crystal & theory & interface dipole (ID) [eV] \\
\hline
P31c Si3N4(10-10) on Pmc21 ScAlN2(110) [wurtzite (10-10)] & ML-r2SCAN+rVV10 & 1.93 \\
F-43m BP(110) on Fdd2 PdF4(110) & ML-r2SCAN+rVV10 & -3.59 \\
NaF (100)/K$_2$PdCl$_4$ (201), fit 2 & ML-r2SCAN+rVV10 & -0.22 \\
Fm-3m Cu(100) on P21/c Mg3P2O8(011) & ML-r2SCAN+rVV10 & -0.03 \\
P3221 SiO2(10-10) on Pm-3m SrZrO3(110), fit 2 & ML-r2SCAN+rVV10 & 2.45 \\
Ag (111)/Ca$_4$Bi$_2$O (001) & ML-r2SCAN+rVV10 & 1.47 \\
CsPbCl$_3$ (100)/NiO (100) & ML-r2SCAN+rVV10 & -0.48 \\
NdOCl (001)/Te$_2$O$_5$ (100), fit 2 & ML-r2SCAN+rVV10 & -0.07 \\
InTaO$_4$ (110)/WS$_2$ (0001) & ML-r2SCAN+rVV10 & 0.31 \\
Cr$_3$C$_2$ (001)/In$_2$S$_3$ (001) & ML-r2SCAN+rVV10 & -0.11 \\
Nb$_3$Sn (100)/Si (100) & ML-r2SCAN+rVV10 & -0.95 \\
CdTe (110)/Ba$_2$Bi$_2$O$_5$ (10$\bar{1}$) & ML-r2SCAN+rVV10 & 1.62 \\
P-4m2 InGaP2(112) [zincblende (110)] on Ibam Na3AgO2(001) & ML-r2SCAN+rVV10 & 2.58 \\
R-3m RbDyS2(10-14) on Pmn21 Cu2MgSiS4(010) & ML-r2SCAN+rVV10 & -0.96 \\
cubic TaN (100)/TiO$_2$ (101) [P4$_2$/mnm] & ML-r2SCAN+rVV10 & -1.56 \\
CoSi$_2$ (111)/LaYO$_3$ (001) & ML-r2SCAN+rVV10 & 2.89 \\